These calculated values have been blurred a little, so none is exact.

We consider a Σ5(310) Cu GB with S_i at site 1, for which the approximate DFT-r2SCAN E$_{seg}$ per defect is -0.91 eV.
Property: E$_{seg}$ per defect; system: a (10$\bar{1}$2) GB in Ru (2× supercell) with interstitial C at site 3 and B substituting for Ru at the expanded site; approximate r²SCAN (Ansatz, on a learned potential's structure, mesh ang: 32) value: about -0.7 eV.
According to approximate LDA (VASP, mesh ang: 32), the E$_{seg}$ per defect for a Σ11(113) grain boundary in Co with H in hole 1 equals -0.3 eV.
With the approximate r²SCAN (Ansatz, relaxing) functional, the E$_{seg}$ per defect for a Σ3 twist (110) grain boundary in Cu, second form, with S in hole 3 and its tight atom taken out works out to about -0.47 eV.
Note that the approximate r²SCAN (Ansatz, on a learned potential's structure, mesh ang: 32) E$_{seg}$ per defect for the Cu Σ11(113) boundary containing one tight-site vacancy per 2-fold cell is -0.13 eV.
Next is the C-doped Ru (10$\bar{1}$1) grain boundary (dopant at interstitial position 3, cell enlarged 2-fold), where approximate r²SCAN (Ansatz, on a learned potential's structure, coarse mesh) puts the E$_{seg}$ per defect at about 0.1 eV.
For a Σ3 twist (110) grain boundary in Mo with O in hole 1, we find the approximate HSE06 (Ansatz, on a learned potential's structure, mesh ang: 32) E$_{seg}$ per defect to be about -1.67 eV.
Next is a Σ5(210) boundary in rhodium with S occupying interstice 1 and Si replacing the tightly packed host atom, where approximate r²SCAN (Ansatz, on a learned potential's structure, coarse mesh) puts the E$_{seg}$ per defect at about -1.45 eV.
With approximate r²SCAN (VASP, on a learned potential's structure, coarse mesh), the E$_{seg}$ per defect for a Σ11(113) grain boundary in Rh with O in hole 1 is -1.04 eV.
Entry for a Σ27(115) grain boundary in Cu with its roomy atom taken out and its tight atom taken out: approximate r²SCAN (VASP, on a learned potential's structure, cutoff ev: 450, mesh ang: 32) E$_{seg}$ per defect = about -1.21 eV.
